Output of a DFT surrogate for real and hypothetical materials:

aluminum zirconium silicon oxide glass (Al0.75Zr0.14Si0.11O1.625) by ML-r2SCAN+rVV10 (remark: a learned potential made the glass) -> Young's modulus 143 GPa
tantalum aluminum barium oxide glass (Ta0.62Al0.25Ba0.13O2.055) by ML-r2SCAN+rVV10 (remark: a learned potential made the glass) -> Young's modulus 86 GPa